Estimates, from a fitted model

For each compound: ML-estimated formation enthalpy [eV/at.]; ML-estimated thermal conductivity [W/(m K)]; ML-estimated atomic volume [Å³ per atom]
BiTeHCl2: -0.55, 0.67, 26
MnPd2O4: -1.13, 6.1, 11.2
ZnTeO₄: -1.38, 10.7, 11.2
FeClO₄: -0.55, 3.14, 13.9
Ge4N15: 0.44, 19.6, 13.3
Sr₂NbCoO₆: -2.81, 3.13, 12.1
LaMo₂ (Fd3̄m, cubic): 0.11, 15.0, 21
SrGaSiF9: -3.50, 1.58, 12.8
GaAs₀.₉₉N₀.₀₁: -0.40, 22.2, 22
Mg4O3: -2.70, 19.7, 10.6
Mg₃S₄: -1.40, 2.75, 19.9
Sn2Bi2O5: -1.45, 4.57, 16.0
iron monoantimonide (FeSb): -0.08, 5.6, 17.7
CuPS: -0.29, 4.35, 17.5
CdAg4Cl6: -0.82, 0.354, 23
beryllium arsenide (Be₃As₂): -0.28, 16.2, 14.3